film of ceria(110) (Fm3̄m) on FeCo(110) (Pm3̄m)
functional: ML-r2SCAN+rVV10
remark: this method failed a lab check
work of separation W_sep: 2.2 J/m^2

I-4 Cu2ZnGeTe4(001) on Cmcm Ta3N5(110)
functional: ML-r2SCAN+rVV10
remark: this method failed a lab check
work of separation W_sep: 0.9 J/m^2

P63/mmc Tl(10-10) on R-3m CuAlO2(01-12)
functional: ML-r2SCAN+rVV10
remark: this method failed a lab check
work of separation W_sep: 0.5 J/m^2

film of terbium monotelluride (100) (Fm3̄m) on BiGaO₃(100) (Pcca)
functional: ML-r2SCAN+rVV10
remark: this method failed a lab check
work of separation W_sep: 1.7 J/m^2